Estimated by a model fitted to DFT

The (C_N + C_Al) complex in AlN (aluminum nitride) was studied in estimated hybrid DFT (HSE06) (remark: shallow levels aren't counted), where its charge-state transition level (2-/0) referenced to the VBM equals 4.6 eV.
The (V_Ga + La_Ga) complex in GaN (gallium nitride) was studied in surrogate hybrid DFT (HSE06) (remark: shallow levels aren't counted), where its charge-state transition level (2-/-) referenced to the VBM equals 1.98 eV.